Machine-learning estimates, not calculations

{"formula": "rutile RuO₂(100)/rhombohedral KDyS₂(101̄4) stack", "xc": "surrogate r2SCAN+rVV10", "remark": "this method failed a lab check: work of separation", "work of separation [J/m^2]": 1}
{"formula": "B2 TbMg(111)/hexagonal Mg(101̄0) stack", "xc": "surrogate r2SCAN+rVV10", "work of separation [J/m^2]": 1.6}